| crystal | functional | remark | ideal work of separation [J/m²] |
|---|---|---|---|
| Fddd TiGe2(111) on P63/mmc Co(10-10) | ML-r2SCAN+rVV10 | this method failed a lab check | 3.23 |